## ScLu6AtO10 in Pmmn, orthorhombic, at T = 300 K
ML-r²SCAN+rVV10 results
tunnelling contribution as a percentage of thermal conductivity: 5.7

## Fe4GeO8 in R3m, rhombohedral, at T = 300 K
ML-r²SCAN results
tunnelling contribution as a percentage of thermal conductivity: 4.1

## AlZnAsS in I212121, orthorhombic, at T = 300 K
ML-r²SCAN+rVV10 results
tunnelling contribution as a percentage of thermal conductivity: 0.7

## SnBeAsP in I212121, orthorhombic, at T = 300 K
ML-r²SCAN results
tunnelling contribution as a percentage of thermal conductivity: 0.0

## MgMn3O7 in R-3, at 300 K
ML-r²SCAN+U results
tunnelling contribution as a percentage of thermal conductivity: 0.7

## CuMnBaO6 in P312, trigonal, at T = 300 K
ML-r²SCAN results
tunnelling contribution as a percentage of thermal conductivity: 3.5

## TiYLaLiO5Cl in P4/nmm, tetragonal, at T = 300 K
ML-r²SCAN+rVV10 results
tunnelling contribution as a percentage of thermal conductivity: 12.0

## PbGeS3 in P21/c, monoclinic, at T = 300 K
ML-r²SCAN+rVV10 results
tunnelling contribution as a percentage of thermal conductivity: 19.3